formula; symmetry; case; functional; result
AuO6ScSr2; Fm-3m; T = 300 K; ML-r2SCAN+U; kL (no isotope scattering) 4.4 W/m-K
BiGa2InO6; Pbcm; T = 300 K; ML-r²SCAN; kL (no isotope scattering) 3.03 W/m-K
Al2LiO8SiV; Pnma; -; ML-r²SCAN; direction-averaged phonon thermal conductivity of the isotopically pure crystal at 300 K from the Boltzmann transport equation with r2SCAN 4.8 W/m-K
AlCd9Mg4S13Sb; C2; -; ML-r²SCAN; direction-averaged phonon thermal conductivity of the isotopically pure crystal at 300 K from the Boltzmann transport equation with r2SCAN 4.1 W/m-K
CsRb3Se2; Pmc21; at 300 K; ML-r2SCAN+rVV10; kL (no isotope scattering) 0.49 W/m-K
Mn4Mo9O24Sn2; Pmc2_1; T = 300 K; ML-r2SCAN+U; kL (no isotope scattering) 2.94 W/m-K
BiNO2Zn2; Cmc2_1; -; ML-r²SCAN; direction-averaged phonon thermal conductivity of the isotopically pure crystal at 300 K from the Boltzmann transport equation with r2SCAN 6.8 W/m-K
MoO24S7; P-4; -; ML-r²SCAN; direction-averaged phonon thermal conductivity of the isotopically pure crystal at 300 K from the Boltzmann transport equation with r2SCAN 0.88 W/m-K
Ag15B16CuO32; P1; temperature: 300; ML-r²SCAN; direction-averaged phonon thermal conductivity of the isotopically pure crystal at 300 K from the Boltzmann transport equation with r2SCAN 0.69 W/m-K
Mg3O6W; R-3; T = 300 K; ML-r²SCAN; kL (no isotope scattering) 3.4 W/m-K
ordered CdSe0.5S0.5; R3m; -; ML-r²SCAN; direction-averaged phonon thermal conductivity of the isotopically pure crystal at 300 K from the Boltzmann transport equation with r2SCAN 7.4 W/m-K
Ag4Al4O7S; P6_3mc; -; ML-r²SCAN; direction-averaged phonon thermal conductivity of the isotopically pure crystal at 300 K from the Boltzmann transport equation with r2SCAN 7.3 W/m-K